Estimates for ideal, clean interfaces

Crystal, Method, Remark, Work of separation per unit area [J m⁻²]
film of monoclinic Ta₂Te₃(20-1) on orthorhombic Pt₂Ge₃(201), ML-predicted r2SCAN+rVV10, -, 0.7
film of cubic TbMg(100) on TaN(10-10) [P-6m2], ML-predicted r2SCAN+rVV10, -, 2.97
film of tetragonal TiAl₃(001) on tetragonal Mo₂B(101), ML-predicted r2SCAN+rVV10, -, 4.44
film of orthorhombic SrSn(001) on hexagonal Sm(0001), ML-predicted r2SCAN+rVV10, -, 1.5
Fm-3m LaTe(100) on Cmcm YSi(111), ML-predicted r2SCAN+rVV10, -, 1.32
film of tetragonal CoSn₂(101) on trigonal HfSe₂(0001), ML-predicted r2SCAN+rVV10, this method failed a lab check: work of separation, 0.36
film of TiO₂(101) [I4₁/amd] on trigonal HfS₂(0001), ML-predicted r2SCAN+rVV10, -, 0.27
film of cubic LaSe(100) on cubic ScPd₃(100), ML-predicted r2SCAN+rVV10, -, 2.46
film of hexagonal NiSb(10-10) on tetragonal WSi₂(001), ML-predicted r2SCAN+rVV10, -, 1.57
film of cubic ThRh₃(111) on cubic MgTe₂(100), ML-predicted r2SCAN+rVV10, this method failed a lab check: work of separation, 2.21
film of tetragonal NbGa₃(001) on tetragonal Ta₂B(001), ML-predicted r2SCAN+rVV10, -, 4.41
film of cubic ThRh₃(110) on cubic SrTiO₃(110), ML-predicted r2SCAN+rVV10, this method failed a lab check: work of separation, 2.13
film of orthorhombic Ru₄Si₃(010) on hexagonal NbGe₂(0001), ML-predicted r2SCAN+rVV10, -, 3.63
film of hexagonal Hf(0001) on trigonal Ag₂F(10-10), ML-predicted r2SCAN+rVV10, -, 4.17
film of cubic VIr₃(110) on W(100) [Im-3m], ML-predicted r2SCAN+rVV10, -, 5.97
film of orthorhombic VB(010) on hexagonal MgMoN₂(10-12), ML-predicted r2SCAN+rVV10, this method failed a lab check: work of separation, 5.09
film of cubic CuBr(110) on rhombohedral NaInS₂(10-14), ML-predicted r2SCAN+rVV10, -, 0.47
film of tetragonal TiAl₃(001) on tetragonal CuMnAs(001), ML-predicted r2SCAN+rVV10, -, 4.26
Fm-3m Cu(110) on P63/mmc Mo2GaC(0001), ML-predicted r2SCAN+rVV10, -, 4.16
film of cubic LaS(100) on trigonal Mg₃Sb₂(10-11), ML-predicted r2SCAN+rVV10, this method failed a lab check: work of separation, 0.89
film of cubic Al(110) on hexagonal Mg(10-10), ML-predicted r2SCAN+rVV10, -, 1.35
P4/mmm FePt(001) on I-42d ZnSiAs2(100), ML-predicted r2SCAN+rVV10, this method failed a lab check: work of separation, 2.71
film of orthorhombic InI(010) on rhombohedral NaBiO₃(0001), ML-predicted r2SCAN+rVV10, -, 0.5
film of cubic YZn(100) on hexagonal Tm(0001), ML-predicted r2SCAN+rVV10, -, 2.65
film of cubic V₃Ge(100) on cubic ZrN(100), ML-predicted r2SCAN+rVV10, -, 3.42
film of cubic NbC(100) on trigonal IrGe₄(10-11), ML-predicted r2SCAN+rVV10, -, 1.77
film of hexagonal CuS(0001) on tetragonal In(101), ML-predicted r2SCAN+rVV10, -, 1.07
film of cubic Ir(111) on tetragonal Ni₂B(101), ML-predicted r2SCAN+rVV10, -, 4.94
film of hexagonal NiSb(10-10) on orthorhombic SrSn(001), ML-predicted r2SCAN+rVV10, -, 1.29
Pnma Co2Si(101) on P42/mnm MgF2(110), ML-predicted r2SCAN+rVV10, this method failed a lab check: work of separation, 0.74
Pm-3m HoMg(110) on Pa-3 SrN2O6(110), ML-predicted r2SCAN+rVV10, this method failed a lab check: work of separation, 2.76
film of cubic NiSi₂(111) on cubic ZrRu(100), ML-predicted r2SCAN+rVV10, -, 4.57